Surrogate-model predictions

Within estimated r2SCAN+rVV10, an orthorhombic InGaN2(010) [wurtzite (10-10)]/orthorhombic MgGeN2(010) junction is found to have a work of interfacial separation of 1.7 J/m^2. Within estimated r2SCAN+rVV10, a tetragonal PtS(112)/hexagonal MnTe(10-12) junction is found to have a work of interfacial separation of 1.25 J/m^2. Within estimated r2SCAN+rVV10, P-3m1 Sc2C(01-11) on Pm-3m LaPd3(110) is found to have a work of interfacial separation of 2.89 J/m^2. Pm-3m LuMg(110) on P4/mmm CoPt(100) was studied in estimated r2SCAN+rVV10, where its work of interfacial separation equals 4.63 J/m^2.